Estimated by a model fitted to DFT

Substitutional indium on the zirconium sublattice next to a Mg_Zr substitution in monoclinic ZrO2 was studied in estimated HSE06, where its complex binding energy, In_Zr(-1) + Mg_Zr(+1) → In_Zr–Mg_Zr(0) equals 0.82 eV.

Within surrogate HSE06, a nearest-neighbor pair of a Zn_In substitution and beryllium replacing a gallium atom in In0.5Ga0.5As, with In and Ga in alternate (001) planes (the real alloy is mostly random) is found to have a complex binding energy, Be_Ga(-1) + Zn_In(-1) → Be_Ga–Zn_In(-2) of -0.33 eV.

Within ML-HSE06, Fe at a W site paired with substitutional Ti on the W sublattice in tungstenite (WS2) (space group P63/mmc) is found to have a binding energy (positive if they attract) (Fe_W(0) + Ti_W(-1) → Fe_W–Ti_W(-1)) of 0.08 eV.

Within ML-predicted HSE06, the nearest-neighbour configuration of substitutional C on the O site and Ag substituting for Al in alpha-Al2O3 (space group R-3c) is found to have a binding energy (attraction positive) for Ag_Al(-2) + C_O(0) → Ag_Al–C_O(-2) of 0.67 eV.